Machine-learning estimates, not calculations

Calculations on the nearest-neighbour pair of the B-on-W substitution and one In atom in place of a host W atom in bulk 2H-WS2 with ML-HSE06 yield a pair binding energy for a Fermi level at the conduction band's bottom of -1.6 eV.